| formula | symmetry | method | result |
|---|---|---|---|
| Ba$_{2}$CuAu$_{3}$ | Pmm2 | ML-r2SCAN | longitudinal speed of sound 2.85 km/s |
| Rh$_{4}$MnNi$_{3}$ | P4/mmm | ML-r2SCAN | max. atomic-sphere spin moment m$_{s}$ 3.67 Bohr magnetons |
| Ca$_{12}$Sb$_{3}$As$_{4}$N$_{2}$ | I$\bar{4}$2m | ML-r2SCAN+rVV10 | ratio of absorption cross-section to particle volume for a small sphere suspended in water at wavelengths of 400 to 700 nm 3.66 μm²/μm³ |
| TiIn$_{4}$ | Im$\bar{3}$m | ML-r2SCAN | Young's modulus E 91 GPa |